Compound  Symmetry  Theory  Predicted energy gap [eV]
Ti₃Ru₄Ge  #2  ML-DFT (r2SCAN)  0.00
C₁₀H₆Br₂  #62  ML-r2SCAN+rVV10  2.94